Estimates, from a fitted model

# ML-estimated melting point T_m [K]; ML-estimated bulk modulus [GPa]; ML-estimated average atomic volume [Å³]; ML-estimated Debye characteristic temperature [K]; ML-estimated formation enthalpy [eV per atom]
Mn11As8 | 1243 64 16.21 290 -0.33
ZnH5Na6O2F7 | 707 34.3 11.07 370 -2.15
NI3 | 306 8.4 36.8 102 0.35
Pr6Ga7 | 1466 61 25.8 262 -0.69
DyMn | 1358 56 22.1 228 -0.06
orthorhombic Li2ZnSiS4 [Pna21, No. 33] | 1265 50.0 19.34 377 -1.22
CdICl | 773 20.1 30.4 142 -1.00
Fe51Ni14 | 1546 134 12.05 399 0.00
RbPbCl3 | 728 20.0 32.1 150 -1.63
Sb2Be17 | 1722 105 10.26 740 0.01
AsPd | 993 120 16.76 240 -0.40
orthorhombic Rh3Co2Si3 [Cmcm, No. 63] | 1555 215 12.33 415 -0.65
Tl2Au5 | 876 94 19.51 127 -0.03
IrIn | 1753 182 16.49 228 -0.20
In2Ir3 | 1675 191 17.19 252 -0.10
Br13Dy | 388 9.2 34.9 107 -0.65
Ga6Ag2Bi2Sb7 | 684 53 27.0 204 -0.13
AuNi2 [P63/mmc] | 1443 181 12.91 285 0.01
Ti2Fe2O7 | 1791 197 10.65 608 -2.57
Br10Eu3K | 827 21.0 31.5 139 -2.02
Li3PrCl6 | 812 30.2 21.5 277 -2.36
OsF4 | 590 28.2 13.26 223 -1.68
BaGePbO5 | 1505 84 15.27 310 -2.00
HfPt2 [P63/mmc] | 2397 214 16.79 248 -1.07
EuSi | 1597 54 25.3 275 -0.72
Br24K9Se3Tb | 787 13.5 32.8 138 -1.27
KFeBr4 | 629 12.1 32.8 128 -1.16
Ag2MgF4 | 935 71 13.19 271 -2.27
TiN2 | 2027 306 8.62 904 -1.07
CdBiSe3 | 996 42.2 26.9 172 -0.41
CrBr | 1066 25.5 22.9 181 -0.68
Dy26Co8Hg9 | 1140 65 24.6 195 -0.38